Estimates for ideal, clean interfaces

Calculations on a cubic HfC(100)/C11b TaNi2(001) junction with surrogate r2SCAN+rVV10 yield a work of separation of 4.27 J/m².
With surrogate r2SCAN+rVV10, we obtain for a monoclinic NbTe2(20-1)/rutile-type CoF2(101) junction (remark: this method failed a lab check: work of separation) a work of separation of 0.39 J/m².
With surrogate r2SCAN+rVV10, we obtain for a CsCl-type TbMg(110)/H-phase Ti2AlN(0001) junction a work of separation of 2.88 J/m².
With surrogate r2SCAN+rVV10, we obtain for a hexagonal CdS(0001)A/tetragonal LaOF(101) junction a work of separation of 0.83 J/m².
Calculations on a pyrochlore Bi2Ir2O7(110)/fcc Cu(100) junction with surrogate r2SCAN+rVV10 yield a work of separation of 1.86 J/m².
Calculations on a C49 ZrSi2(010)/body-centered cubic V(100) junction with surrogate r2SCAN+rVV10 yield a work of separation of 4.8 J/m².
With surrogate r2SCAN+rVV10, we obtain for an orthorhombic ZrGe2(010)/orthorhombic BiTi8O7(010) junction a work of separation of 2.02 J/m².
With surrogate r2SCAN+rVV10, we obtain for WSi2(101) (molybdenum disilicide structure) covered by Sb(0001) (remark: this method has passed no lab check, and failed one on pairs that react) a work of separation of 1.19 J/m².
Calculations on a WC-type ZrTe(10-10)/cubic LuPd(100) junction with surrogate r2SCAN+rVV10 yield a work of separation of 1.88 J/m².
Calculations on a hexagonal Be(10-11)/orthorhombic AlGaN2(110) [wurtzite (10-10)] junction with surrogate r2SCAN+rVV10 (remark: this method failed a lab check: work of separation) yield a work of separation of 2.1 J/m².
Calculations on B-terminated W2B(001) (CuAl2 structure) covered by Zr(0001) with surrogate r2SCAN+rVV10 (remark: this method has passed no lab check, and failed one on pairs that react) yield a work of separation of 4.72 J/m².
With surrogate r2SCAN+rVV10, we obtain for a hexagonal YGa2(10-11)/tetragonal BiOBr(001) junction (remark: this method failed a lab check: work of separation) a work of separation of 0.51 J/m².
With surrogate r2SCAN+rVV10, we obtain for Immm LiC(011) on P-3m1 MgI2(01-11) a work of separation of 0.34 J/m².
With surrogate r2SCAN+rVV10, we obtain for Al2SiO5(001) (andalusite structure) covered by TiAl(101) (remark: this method failed a lab check: a work of adhesion's change between two substrates) a work of separation of 1.26 J/m².
Calculations on a face-centered cubic Ag(110)/cubic AlAs(100) junction with surrogate r2SCAN+rVV10 (remark: this method failed a lab check: work of separation) yield a work of separation of 1.49 J/m².
With surrogate r2SCAN+rVV10, we obtain for a B2 LiTl(110)/orthorhombic Sb2Se3(100) junction (remark: this method failed a lab check: work of separation) a work of separation of 0.68 J/m².
Calculations on Fm-3m ErSb(100) on F-43m DyNiSb(110) with surrogate r2SCAN+rVV10 (remark: this method failed a lab check: work of separation) yield a work of separation of 1.5 J/m².
With surrogate r2SCAN+rVV10, we obtain for a hexagonal Ru(10-11)/tetragonal NbRu(101) junction a work of separation of 5.98 J/m².
Calculations on a cubic Pd13Te3(100)/cubic PbTe(100) junction with surrogate r2SCAN+rVV10 (remark: this method failed a lab check: work of separation) yield a work of separation of 1.54 J/m².
With surrogate r2SCAN+rVV10, we obtain for a tetragonal Ti3Ge(101)/hexagonal Zr(10-11) junction a work of separation of 3.57 J/m².
With surrogate r2SCAN+rVV10, we obtain for a CsCl-type TbMg(110)/orthorhombic PtSi(101) junction a work of separation of 3.29 J/m².
Calculations on a hexagonal Mg(0001)/trigonal ZrSe2(0001) junction with surrogate r2SCAN+rVV10 (remark: this method failed a lab check: work of separation) yield a work of separation of 0.69 J/m².
With surrogate r2SCAN+rVV10, we obtain for a tetragonal TiAl(001)/tetragonal SrNb4O6(001) junction a work of separation of 2.47 J/m².
Calculations on a tetragonal CoSn2(100)/MAX-phase Ti2GaN(0001) junction with surrogate r2SCAN+rVV10 yield a work of separation of 3.02 J/m².